- Cr3Ge–InGaP2(001) interface: ML-r²SCAN with HSE06 band edges (remark: this method failed a lab check) n-type barrier height 0.83 eV
- In0.3125Al0.6875As0.5P0.5/Si0.65625Ge0.34375 on Ge(110): ML-HSE06+SOC (remark: this method failed a lab check) conduction band discontinuity ΔE_c (positive if higher in the second layer) -0.27 eV
- PdS3Si (space group Pbam), absolute temperature 300 K: ML-r²SCAN+rVV10 monoisotopic lattice thermal conductivity 16.8 W m-1 K-1
- lithium niobium oxide LiNb3O8 (space group Cmcm), (010) slab, from the bulk band edges: ML-HSE06 hybrid DFT ionization potential (IP) 8.62 eV
- Fe69Ti9Zr7B15 metallic glass (at.%): ML-r2SCAN meta-GGA (remark: a learned potential made the glass) formation energy -0.01 eV/atom
- perovskite PrScO3(100)/orthorhombic Ba3P4(100) stack: ML-r²SCAN+rVV10 with HSE06 band edges (remark: 4f levels left out) valence band discontinuity ΔE_v (positive if higher in the film) -3.10 eV
- amorphous La42Sr40Sc18 oxynitride with 7% N: ML-r2SCAN meta-GGA (remark: a learned potential made the glass) estimated electronic band gap taking tail states into account 2.66 eV
- Ca (space group Im-3m), dilute Cu solute: ML-r2SCAN meta-GGA ΔH_sol (elemental solute reference) 0.72 eV
- EuLa2O4Br (space group P4/mmm), (102) surface, from the bulk band edges: ML-HSE06 hybrid DFT ionization potential (IP) 5.83 eV
- barium gold phosphide Ba2AuP (space group I4_1/amd): an ML model of an optimally tuned hybrid with spin-orbit coupling estimated E_g 0.94 eV
- calcium yttrium aluminum oxide CaYAlO4 (space group Pnma): ML-r2SCAN meta-GGA ε_inf 3.23
- cobalt iron telluride CoFe2Te3 (space group Imm2): ML-r²SCAN+rVV10 bulk elastic modulus 36.3 GPa
- P-4m2 CdZnTe2(100) [zincblende (110)] on P3221 SiO2(10-11), fit 2: ML-r²SCAN+rVV10 with HSE06 band edges valence band discontinuity ΔE_v (positive if higher in the film) 3.69 eV
- BiSe6Si2 (space group P-1): ML-QSGW estimated E_g 2.60 eV
- yttrium manganese iron oxide YMnFeO4 (space group P2_1/c): ML-r2SCAN meta-GGA hole eff. mass 4.1 m_0
- P-3m1 HfS2(0001) on F-43m GaP(110): ML-r²SCAN+rVV10 (remark: this method failed a lab check) interfacial work of separation 0.23 J/m²
- C16H12CdN10Sb2 (space group P-1): ML-r²SCAN+rVV10 formation energy from the elements 0.09 eV/atom
- (010)-oriented C6H3Br3F9K3 surface (space group P-1), from the bulk band edges: ML-HSE06 hybrid DFT ionization potential (IP) 6.88 eV
- strontium magnesium antimonide Sr2MgSb2 (space group Cmc2_1): ML-r²SCAN and r²SCAN+rVV10 static dielectric constant ε_0 14.4
- a-TmO1.71Be0.19–4H-SiC interface: ML-r²SCAN with hybrid band edges (remark: a learned potential made the glass; this method failed a lab check; 4f levels left out) conduction band offset (CBO, the insulator minus the semiconductor) 0.25 eV
- a-Se70As30: ML-r²SCAN+D3 (remark: a learned potential made the glass) estimated electronic gap not counting tail states 1.63 eV
- Mo2S3Se (space group P3m1), tin-for-molybdenum substitution: ML-HSE06 hybrid DFT (remark: further charges may be stable) charge-state transition level (0/+) referenced to the VBM 0.05 eV
- cobalt gallium germanide Co2GaGe (space group P4/mmm): ML-r2SCAN meta-GGA plasma frequency 5.57 eV
- amorphous Ge52Sb21Se27: ML-r²SCAN+rVV10 (remark: a learned potential made the glass) density 5.25 g/cm3